VCuSn4 in P4/mcc, Sn and V on each other's sites, charge: 0 | ML-r2SCAN meta-GGA | energy required to interchange two atoms on nearby lattice sites: 1.83 eV
1L WS2 in contact with Ti2CCl2 | ML-r2SCAN+rVV10 with HSE06 band edges (remark: this method failed a lab check) | electron injection barrier: 0.94 eV
amorphous La65Fe25B10 oxide | ML-r2SCAN+rVV10 (remark: a learned potential made the glass) | material density: 5.87 g/cm3
tetragonal Al2Ni4GePt5Au2 in P4/mmm, #123 | ML-r2SCAN meta-GGA | resistivity ρ at 300 K: 15.4 μΩ cm
MgInOP in Pca21 | ML-r2SCAN meta-GGA | average lattice thermal conductivity κL at 300 K without isotope scattering (Boltzmann transport equation, r2SCAN): 12.3 W/(m K)
CeNi2GeAl in Pmmm | ML-r2SCAN meta-GGA | predicted band gap: 0.00 eV
amorphous Y64W36 oxide | ML-r2SCAN meta-GGA (remark: a learned potential made the glass) | DC dielectric constant: 16.3
amorphous Si42Ta34Ti24 oxynitride with 33% N | an ML model of a learned potential | mass density ρm: 4.85 g/cm3
CsNa2PS4 in P21 | ML-r2SCAN meta-GGA | bulk modulus: 18.5 GPa
amorphous Zn57Si22In11Sn10 oxide | ML-r2SCAN meta-GGA (remark: a learned potential made the glass) | DC dielectric constant: 11.2
BeInSiN3 in Cc | ML-r2SCAN meta-GGA | bulk modulus: 195 GPa
monoclinic CuCdSbSe3 in Cc, #9 | ML-r2SCAN+rVV10 | hole effective mass: 1.08 m₀
glassy Hf0.73Si0.14Ca0.13O1.431N0.293 | ML-r2SCAN+rVV10 (remark: a learned potential made the glass) | Young's modulus E: 132 GPa
cubic indium palladium antimonide (InPdSb) in F-43m, #216 | ML-r2SCAN meta-GGA | plasma frequency: 5.71 eV
cubic intermetallic Sr2Be in Fm-3m, #225, (331) slab | ML-r2SCAN meta-GGA | work function φ: 2.58 eV
tetragonal Te4S4 in P4_2/nnm, #134, (001) slab | an ML model of the study of adsorption in HSE06 (starting from r2SCAN's structures) | Ead of H using HSE06: 0.47 eV
PrInO3 in Pnma | ML-r2SCAN+rVV10 | bulk modulus: 167 GPa
CaRh2P2 in P3221 | ML-r2SCAN meta-GGA | hole effective mass: 0.89 m₀
junction between β-(AlxGa1−x)2O3 (x = 0.375) and β-(AlxIn1−x)2O3 (x = 0.75) grown on β-In0.25Ga1.75O3(010) | an ML model of a dielectric-dependent hybrid+SOC (remark: this method failed a lab check) | conduction band step from β-Al0.75Ga1.25O3 to β-Al1.5In0.5O3: 0.11 eV
triclinic B2W2O9 in P-1, #2, (100) slab, from the bulk band edges | ML-HSE06 hybrid DFT | IP: 9.34 eV
TbAmSe6 in Amm2 | ML-r2SCAN+rVV10 | plasma frequency: 4.88 eV
tetragonal copper indium aluminum telluride (Cu2InAlTe4) in I-42m, #121, Cu(i) migration, ion charge: 1, path: the easiest | ML-HSE06 on a learned potential's paths | migration barrier Em: 0.17 eV
orthorhombic yttrium copper molybdenum oxide (YCuMoO6) in Pna2_1, #33 | ML-r2SCAN+U | modulus of rigidity: 64 GPa
CdS(000-1) with a WNi4 overlayer | ML-r2SCAN with HSE06 band edges (remark: this method failed a lab check) | electron injection barrier: 0.50 eV
monoclinic technetium tantalum oxide (TcTa3O7) in C2, #5 | ML-r2SCAN meta-GGA | enthalpy of formation: -2.57 eV per atom
Nb2Fe in I4/mmm, neutral Nb vacancy, Nb-rich | ML-r2SCAN meta-GGA | defect formation enthalpy ΔHf: 2.78 eV
film of OsP2(010) on La2Pd2O5(111) | ML-r2SCAN+rVV10 (remark: this method failed a lab check) | work of separation W_sep: 1.90 J/m²
rhombohedral barium yttrium lutetium germanide (Ba3Y4Lu2Ge11) in R-3, #148, (11-20) slab | ML-r2SCAN meta-GGA | work function φ: 2.98 eV
glassy La0.6Zr0.19Al0.11Si0.1O0.658N0.658 | ML-r2SCAN+rVV10 (remark: a learned potential made the glass) | energy of formation: -2.53 eV per atom
TiAlGe in Cmcm | ML-r2SCAN meta-GGA | plasma frequency: 4.24 eV
In3GaNi4Se8S2 in P-3m1 | ML-r2SCAN+rVV10 | hole effective mass: 1.60 m₀
Zn3Lu2O6 in I4/mmm | ML-r2SCANh | ε_inf: 3.90